Estimated by a model fitted to DFT

formula	symmetry	system	method	result
quartz (silica)	P3_221	substitutional zinc on the silicon site paired with substitutional carbon on the silicon site	ML-predicted DFT-HSE06	association energy (energy cost of separating the pair) for E_F at midgap 0.67 eV
polar orthorhombic hafnium oxide	Pca2_1	oxygen interstitial paired with substitutional selenium on the oxygen site	ML-predicted DFT-HSE06	association energy (energy cost of separating the pair) for Se_O•••• + O_i• -> (Se_O-O_i)••••• 1.87 eV
4H-silicon carbide	-	substitutional zinc on the silicon site paired with substitutional oxygen on the carbon site	estimated DFT-HSE06	association energy (energy cost of separating the pair) for O_C•• + Zn_Si′′ -> (O_C-Zn_Si)× 3.33 eV
alpha-alumina	R-3c	substitutional zinc on the aluminum site paired with substitutional calcium on the aluminum site	ML-DFT-HSE06	association energy (energy cost of separating the pair) for E_F at the CBM -0.44 eV